Machine-learning estimates, not calculations

Within ML-r2SCAN, the +4 state of interstitially diffusing Sn in Si3N4 [P63/m] (β-phase) is found to have a migration barrier of 0.45 eV.
Within ML-HSE06, Zr interstitial in charge state +4 in zinc-blende ZnTe is found to have a migration energy of 1.73 eV.
Within surrogate r2SCAN, interstitially diffusing Cr in charge state +2 in rock-salt MgO is found to have an energy barrier for diffusion (excluding formation) of 0.65 eV.
Within ML-predicted HSE06, migration of interstitial C in Sc2O3 [Ia-3] (bixbyite, charge 0) is found to have a migration barrier of 2.26 eV.
Mobile interstitial C in the -2 charge state in ZnSe (zinc-blende) was studied in ML-estimated HSE06, where its energy barrier for diffusion (excluding formation) equals 1.17 eV.
As on O moving with a neighbouring V_O in the -1 charge state in La2O3 [P-3m1] (hexagonal) was studied in ML-estimated r2SCAN, where its rate-limiting migration barrier equals 2.87 eV.
The interstitial Ge atom carrying total charge -2 in GaP (zinc-blende) was studied in ML-predicted r2SCAN, where its activation energy for migration equals 1.06 eV.
Within ML-HSE06, In migration by the interstitial mechanism in SiC [F-43m] (3C, charge +3) is found to have a kinetic barrier to long-range diffusion of 3.09 eV.